Approximate values from a learned model for possibly hypothetical materials (not first-principles results)

[ML-r2SCAN with HSE06 band edges] InAl3B4As8 [No. 15], Al self-interstitial (Al_i) (remark: further charges may be stable): (0/+) defect level above the top of the valence band = 1.3 eV
[ML-DFT (r2SCAN)] tungsten diboride [No. 194], (10-10)-oriented surface: surface energy γ = 3.2 J m-2
[ML-r2SCAN+U] Cu2ScTiO4 [Imm2]: electron effective mass = 1.4 m₀
[ML-DFT (r2SCAN)] SrLaO2 [P21/m]: estimated electronic band gap = 0.0 eV